ML-HSE06 with spin-orbit coupling where it matters, over all directions predicts that YbTa2O6 [Pnma] has a m_e* of 1.78 m0.
ML-r2SCAN+rVV10 predicts that BaBi2Se4 [R-3m] has a m_e* of 0.232 m0.
ML-DFT (r2SCAN) predicts that Zn2AlAsS2 [Pmma] has a m_e* of 0.253 m0.
ML-DFT (r2SCAN) predicts that Ba4Mo3O12(SeO3) [P1] has a m_e* of 10.6 m0.
ML-r2SCAN+rVV10 gives Pb3ZrTi2O12 [P2/c] a m_e* of 0.49 m0.
ML-r2SCAN+rVV10 predicts that KNpH2F8 [P-1] has a m_e* of 29 m0.
ML-r2SCAN+rVV10 gives C10Rb18O4Pb [P-1] a m_e* of 1.01 m0.
ML-r2SCAN+rVV10 gives Rb2KAgCl6 [Fm-3m] a m_e* of 1.08 m0.
ML-r2SCAN+rVV10 gives ZnAu2SiS4 [Imm2] a m_e* of 0.35 m0.
ML-r2SCAN+U gives K3Ca2UO6 [C2/m] a m_e* of 6.2 m0.
ML-r2SCAN+rVV10 predicts that K3InLa2Se6 [P-1] has a m_e* of 0.69 m0.
ML-r2SCAN+U predicts that RbCoCr2O8 [P-1] has a m_e* of 4.7 m0.